Task: estimate the ML-r2SCAN with HSE06 band edges result for the Mg_{Li} defect in LiMg(CO3)(OH) [Pmn2_1, No. 31] (in the growth regime where the defect forms most readily) (remark: further charges may be stable).
Answer: ΔH_f (E_F = E_VBM + E_g/2) 1.40 eV